Compound & Symmetry & System & Theory & Work function [eV] \\
\hline
As$_{4}$CuO$_{2}$ (10$\bar{1}$3) & P6$_{3}$/mmc, no. 194 & - & ML-r2SCAN meta-GGA & 5.02 \\
Sc2Mo & I4/mmm & (001) surface & ML-r2SCAN meta-GGA & 3.02 \\
Au$_{2}$Pd (013) & Pnma, no. 62 & - & ML-r2SCAN meta-GGA & 5.25 \\
SmRhGe2 & Immm & (001) surface & ML-r2SCAN meta-GGA & 2.58 \\
Ti$_{3}$FePd$_{6}$N$_{6}$ (001) & P$\bar{4}$2m, no. 111 & - & ML-r2SCAN meta-GGA & 4.63 \\
Zr6Hg2O & Fm-3m & (331) surface & ML-r2SCAN meta-GGA & 3.70 \\
Sc$_{2}$ZrRu$_{3}$ (01$\bar{1}$3) & P$\bar{3}$m1, no. 164 & - & ML-r2SCAN meta-GGA & 3.92 \\
Li$_{8}$Mn$_{3}$BeGe$_{4}$ (10$\bar{1}$1) & R3m, no. 160 & - & ML-r2SCAN meta-GGA & 2.88 \\